compound  space group  functional  hole DOS mass mdh [m₀]
Br9 Cs3 Ge2 Ra1  Pnnm, #58  ML-r²SCAN+rVV10  0.88
Si15H11N3O3  Cc  ML-r²SCAN+rVV10  4.4
Sc8Ge3Au2Se12S4  C2/m  ML-r²SCAN+rVV10  1.44
SrCr3O8 (strontium chromium oxide)  C2/m, #12  ML-r²SCAN+U  9.6
KAlTeS  R3m  ML-r2SCAN  2.26
K2MnPbBr6  P21  ML-r²SCAN+U+rVV10  2.68
MgSrTiO4 (magnesium strontium titanium oxide)  I4mm, #107  ML-r2SCAN  4.0
Sn4P2S7O  P21/m  ML-r²SCAN+rVV10  1.61